Machine-learning estimates, not calculations

Compound & Functional & Remark & Ideal work of separation [J/m^2] \\
\hline
P63/mmc Re(10-10) on Pnma YF3(010) & ML-estimated r2SCAN+rVV10 & this method failed a lab check: work of separation & 0.49 \\
YP (100)/Pd2B (010) & ML-estimated r2SCAN+rVV10 & - & 1.81 \\
Co2MnGa (100)/Cu3TaSe4 (100) & ML-estimated r2SCAN+rVV10 & this method failed a lab check: work of separation & 1.74 \\
AlP (100)/ZnSiAs2 (100) & ML-estimated r2SCAN+rVV10 & - & 1.83 \\